Surrogate-model predictions

[ML-estimated HSE06] rhombohedral LaAlO3, complex of substitutional W on the Al site and Na on the Al sublattice at nearest-neighbour separation (remark: shallow levels aren't counted): transition level for -1/-2 relative to the VBM = 4.78 eV
[ML-predicted HSE06] bixbyite Y2O3, gallium atom occupying an yttrium site paired with a vacancy on the yttrium site (remark: shallow levels aren't counted): ε(+1/0) above the valence band maximum = 1.06 eV
[surrogate HSE06] zinc-blende GaSb, 1NN complex of Re on the Ga sublattice with one F atom in an interstitial position (remark: shallow levels aren't counted): thermodynamic +1/0 level above the valence band = 0.27 eV
[ML-predicted HSE06] monoclinic HfO2, carbon atom at an interstitial site beside lutetium substituting for hafnium (remark: shallow levels aren't counted): energy of the +3/0 transition above the valence band top = 3.07 eV